- Be₂S₃Sb₂Sr₄(0001) slab (space group P3̄m1): ML-r2SCAN specific surface energy 0.40 J m-2